Estimates for ideal, clean interfaces

At the ML-r2SCAN+rVV10 level, the WO₂(111) (tugarinovite structure)/NiAl(110) interface (remark: this method has passed no lab check, and failed one on pairs that react) shows a work of interfacial separation per unit area of 1.96 J m-2.

According to ML-r2SCAN+rVV10, C2/m TaAs2(20-1) on C2/m HgCdO2(11-1) (remark: this method failed a lab check: work of separation) has an interface separation energy of 1.57 J m-2.